Machine-learning estimates, not calculations

Crystal; Symmetry; System; Functional; Remark; Result
monoclinic HfO2; P21/c; nearest-neighbour pair of the Sc_Hf substitutional defect and a single Si atom replacing Hf; surrogate HSE06; -; binding energy when E_F lies at the conduction band's bottom -0.19 eV
wurtzite AlN; P63mc; nearest-neighbour configuration of a single Cl interstitial and a single Na interstitial; estimated HSE06; shallow levels aren't counted; thermodynamic charge transition level (+2/+1) from the valence band 2.6 eV
orthorhombic Si2N2O; -; nearest-neighbour configuration of Cl on the O sublattice and the Cl-on-O substitution; estimated HSE06; shallow levels aren't counted; transition level above valence band (+2/0) 3.8 eV
4H-SiC; -; nearest-neighbor pair of B replacing a Si atom and Al at a C site; ML-estimated HSE06; -; energy released by the reaction Al_C(+2) + B_Si(-1) → Al_C–B_Si(+1) 2.62 eV
hexagonal La2O3; P-3m1; substitutional As on the O sublattice paired with substitutional C on the O sublattice; ML-HSE06; shallow levels aren't counted; transition level above valence band (-1/-3) 4.18 eV
cubic BN; -; complex of K in place of one B atom and a H atom at an interstitial site; ML-predicted HSE06; shallow levels aren't counted; E(0/-1) − E_VBM 1.75 eV
cuprite Cu2O; -; +2 state of interstitially diffusing Pt; ML-predicted r2SCAN; -; long-range migration barrier 1.08 eV
low quartz (SiO2); -; complex of As on the Si sublattice and substitutional Lu on the Si site at nearest-neighbour separation; ML-predicted HSE06; -; complex binding energy, As_Si(+1) + Lu_Si(0) → As_Si–Lu_Si(+1) 0.65 eV
HfZrO4; Pc; Cr interstitial paired with N at a site normally held by O at nearest-neighbour distance, an ordered alloy; surrogate HSE06; shallow levels aren't counted; transition level above valence band (+5/+3) 1.22 eV
θ-Al2O3; C2/m; Cl_i-F_i complex; ML-estimated HSE06; -; binding energy (Fermi level at mid-gap) 0.56 eV
monoclinic ZrO2; -; Re on Zr's site next to interstitial Be; surrogate HSE06; shallow levels aren't counted; (0/-1) level measured from the valence band maximum 4.6 eV
litharge-type SnO; -; La in place of one Sn atom paired with Zr at a Sn site; estimated HSE06; -; binding energy of the pair in charge state +1 0.08 eV
crystalline InGaZnO4, with Ga and Zn ordered in rows; -; 1NN complex of one Sn atom in place of a host Ga atom with the K_In substitutional defect; ML-predicted HSE06; shallow levels aren't counted; position of the 0/-1 level above the VBM 0.76 eV
CaF2; Fm-3m; Zr(i) with charge +2, fluorite-type; estimated r2SCAN; -; diffusion barrier 2.19 eV
CoSi2; -; Bi on Si moving with a neighbouring V_Si, fluorite-type; surrogate r2SCAN; -; migration barrier 2.23 eV
ceria (CeO₂); -; complex of an interstitial vanadium atom and an interstitial Cr atom; ML-HSE06; -; binding energy (positive if they attract) (Cr_i(+4) + vanadium_i(+3) → Cr_i–vanadium_i(+7)) -1.28 eV
wurtzite GaN; P63mc; nearest-neighbor pair of Y substituting for Ga and a Be atom occupying a Ga site; estimated HSE06; shallow levels aren't counted; 0/-1 ionization level above the VBM 0.57 eV
zinc-blende InP; -; As_In-P_In pair; surrogate HSE06; shallow levels aren't counted; location of ε(+1/0) above the valence band edge 1.1 eV
GeO2; P42/mnm; -6 state of the Ba_Ge-V_Ge pair, rutile; estimated r2SCAN; -; energy barrier for diffusion (excluding formation) 2.87 eV
β-Ga2O3; -; nearest-neighbour configuration of Mo on the Ga sublattice and a single H interstitial; estimated HSE06; shallow levels aren't counted; +2/+1 thermodynamic level (from VBM) 2.72 eV
diamond; -; B_C-H_i pair; estimated HSE06; -; binding energy (positive if they attract) (between neutral defects) 3.61 eV
cubic ZnTe; -; Ti at a site normally held by Zn next to Ni substituting for Zn; ML-estimated HSE06; shallow levels aren't counted; location of ε(-1/-2) above the valence band edge 1.84 eV
zinc-blende BAs; -; K interstitial as a nearest neighbour of C substituting for As; estimated HSE06; -; binding energy at E_F = the conduction band's bottom 0.71 eV
silicon; -; nearest-neighbour pair of interstitial O and one Ag atom in place of a host Si atom; ML-estimated HSE06; -; binding energy for E_F pinned at the valence band's top 0.64 eV
LaAlO3; R-3c; migration of interstitial Sb, rhombohedral, charge +1; surrogate HSE06; -; migration barrier 1.12 eV
2H-WSe2; P63/mmc; Ca on W's site next to Re on W's site; ML-predicted HSE06; -; binding energy (positive if they attract) (Ca_W(0) + Re_W(+1) → Ca_W–Re_W(+1)) 0.38 eV
bixbyite In2O3; -; 1NN complex of the Cu_i defect with one Hf atom in place of a host In atom; estimated HSE06; -; binding energy (positive if they attract) (Hf_In(+1) + Cu_i(+1) → Hf_In–Cu_i(+2)) -0.25 eV
In0.5Ga0.5As, with In and Ga in alternate (001) planes (the real alloy is mostly random); -; Sr_Ga-Ga_i pair; estimated HSE06; -; binding energy (positive if they attract) (Sr_Ga(-1) + Ga_i(+1) → Sr_Ga–Ga_i(0)) 0.6 eV
rock-salt MgO; -; interstitial Cu next to interstitial F; surrogate HSE06; shallow levels aren't counted; position of the 0/-2 level above the VBM 6.21 eV
Ge; -; vacancy-assisted Si on Ge sites (with V_Ge) in charge state -2, diamond-cubic; ML-r2SCAN; -; kinetic barrier to long-range diffusion 1.14 eV
zircon (ZrSiO4); -; La at a site normally held by Zr directly beside the B-on-Zr substitution; surrogate HSE06; -; binding energy (positive if they attract) (between neutral defects) 1.51 eV
rutile TiO2; P42/mnm; single Cu interstitial with the Na interstitial as its nearest neighbour; ML-estimated HSE06; -; binding energy of the +4 complex 0.07 eV